# Machine-learning estimates for real and hypothetical materials (not first-principles results)

1. monolayer GaS on Zn(0001): ML-r2SCAN+rVV10 with HSE06 band edges (remark: this method failed a lab check) n-type barrier height 0.6 eV
2. monoclinic CuCoSe2S2(010) slab (P2_1/c): an ML model of the study of adsorption in HSE06 (starting from r2SCAN's structures) ΔE_Cl* (HSE06) 0.2 eV
3. Na5InO4 (Pbca): ML-r2SCAN0 ε_s 7
4. trigonal LaYMgO4 (P-3m1), neutral La monovacancy, La-rich: ML-r2SCAN formation enthalpy 12.6 eV
5. BaHf0.25Ti0.75O3/CaSnO3 on YScO3(001): an ML model of a dielectric-dependent hybrid+SOC (remark: this method failed a lab check) valence band step from CaSnO3 to BaHf0.25Ti0.75O3 0.8 eV
6. niobium, isolated Ag solute atom: ML-r2SCAN impurity solution energy relative to its pure element 0.7 eV
7. triclinic CaY4Ni3F20 (P1), Y-on-Ni antisite defect: ML-HSE06 (remark: further charges may be stable) charge-state transition level (+/0) referenced to the VBM 5.2 eV
8. cubic Sc2Hf2O7 (Fd-3m): ML-r2SCAN, quasi-harmonic to first order average linear CTE at 300 K (r2SCAN) 13 ×10⁻⁶ K⁻¹
9. a-Si-Ca-Al-O-N (cation ratio Si:Ca:Al = 82:9:9, N/(N+O) = 0.76): ML-r2SCAN+rVV10 (remark: a learned potential made the glass) mass density ρ_m 2.9 g/cm³
10. rhombohedral Co3In2O2 (R-3m): ML-r2SCAN plasma frequency 2.1 eV
11. monoclinic HgNbF7 (P2_1/m): ML-r2SCAN valence-band hole effective mass 4 m0
12. monoclinic C14H21BrO3 (Pm): ML-DD-r2SCANH with spin-orbit coupling predicted bandgap energy 7.3 eV
13. tetragonal Mg14HfCu (P4/nmm): ML-r2SCAN predicted bandgap energy 0.0 eV
14. PuCoC2 (Amm2): ML-r2SCAN plasma frequency 1.1 eV
15. rhombohedral CuZn2AlSe4 (R-3): ML-r2SCAN isotopically pure average lattice thermal conductivity at 300 K (r2SCAN, BTE) 6 W/(m K)
16. In0.5625Ga0.4375As0.5P0.5/InxGa1−xAs (x = 0.1875) grown on Zn0.6875Cd0.3125S(001): ML-HSE06+SOC (remark: this method failed a lab check) valence band step from In0.1875Ga0.8125As to In0.5625Ga0.4375As0.5P0.5 -0.2 eV
17. MgRh5Al6 (Immm): ML-r2SCAN plasma frequency 4.2 eV
18. triclinic Ag2Cu2MgHfSi2Te8 (P1), carriers: holes: ML-HSE06 with spin-orbit coupling where it matters, averaged at 300 K, over all directions HSE06 mean hole effective mass m_h* 0.6 m0
19. Pm-3m BaSnO3(110) on P-6m2 MoP(10-11): ML-r2SCAN+rVV10 (remark: this method failed a lab check) interfacial work of separation 2.1 J/m²
20. CoRe4Ir2Ru5 (Pma2): ML-r2SCAN predicted bandgap energy 0.0 eV
21. monoclinic Bi3SbS6 (C2/m): ML-HSE06 ΔE_f -0.3 eV per atom
22. monoclinic As3Se2 (C2/m), temperature: 300: ML-r2SCAN+rVV10 isotopically pure average lattice thermal conductivity at 300 K (r2SCAN, BTE) 2.0 W/(m K)
23. Mg2NF(001)/RbN3(112) heterojunction: ML-r2SCAN+rVV10 with HSE06 band edges valence band step from RbN3 to Mg2NF 1.8 eV
24. Cu3GaO3 (R-3m): ML-HSE06 predicted bandgap energy 1.6 eV
25. orthorhombic Th2In3Sn3 (Pmmm): ML-r2SCAN room-temperature resistivity 20 μΩ-cm
26. WSi2(101)/Sr2GeSe4(010) interface, coincidence cell 2: ML-r2SCAN+rVV10 with HSE06 band edges (remark: this method failed a lab check) n-type barrier height 0.9 eV
27. monoclinic Mg4MnO5(101) slab (C2/m), from the bulk band edges: ML-HSE06 ionisation energy 4.3 eV
28. W3La on amorphous HfO2: ML-r2SCAN (remark: a learned potential made the glass; this method failed a lab check) effective metal work function 3.3 eV
29. monolayer ZrNCl on ZrSiTe: ML-r2SCAN+rVV10 with HSE06 band edges (remark: this method failed a lab check) n-type barrier height 0.3 eV
30. amorphous Al58Si21Zn21 oxynitride with 40% N: ML-r2SCAN+rVV10 (remark: a learned potential made the glass) Young's modulus 160 GPa
31. triclinic Li2U4HgH4I6Br6 (P1): ML-r2SCAN+rVV10 valence-band hole effective mass 26 m0
32. orthorhombic Li2SnS3 (Imm2), Li–Sn antisite pair, charge: 0: ML-r2SCAN formation energy of a pair of neighbouring anti-site defects 1.4 eV